Neural-network predictions for possibly hypothetical materials

ML-r2SCAN run on Mg3Cu5Sn4P2Rh2 (P1) finished: V/N = 17.2 Å³/atom
ML-r2SCAN+U run on Mg7V2Cr3Ge6O24 (P-1, no. 2) finished: splitting between the top valence band and the next same-spin band = 0.027 eV
ML-r2SCAN run on MgGa2SiN4 (P31m, no. 157) finished: maximum longitudinal piezoelectric strain coefficient = 3.0 pC/N
ML-r2SCAN shifted to the HSE06 gap run on KZnAcF6 (P2_1/m, no. 11) finished: ideal solar cell efficiency for a 0.5 μm thick absorber with direct absorption only = 0.0 %
ML-r2SCAN run on Zn2TaN3 (P6_3mc, no. 186), T = 300 K finished: 50% thermal conductivity accumulation frequency = 65.2 cm⁻¹
ML-r2SCAN + spin-orbit coupling run on Na3La2YO6 (C2/m, no. 12) finished: conduction-band spin-splitting coefficient α = 0.0000 eV Å
ML-r2SCAN run on RuIrSi2 (Pmm2, no. 25) finished: ρ·λ = 15.8 ×10⁻¹⁶ Ω m²
ML-r2SCAN run on Th2Ag (I4/mcm) finished: D_calc = 11.4 g/cm^3
ML-r2SCAN run on ThTeSe (P4/nmm, no. 129) finished: unscreened intraband plasma energy = 2.33 eV
ML-r2SCAN run on Ni2MnIn (I4/mmm) finished: product of bulk resistivity and mean free path (ρ0λ) along the optimal axis = 7.4 ×10⁻¹⁶ Ω m²
ML-r2SCAN shifted to the HSE06 gap run on Sr2ScRhO5 (Cmc2_1, no. 36) finished: n(0) = 2.14
ML-r2SCAN+rVV10 run on La8P3Te4S (R-3m, no. 166) finished: maximum Drude plasma frequency = 3.06 eV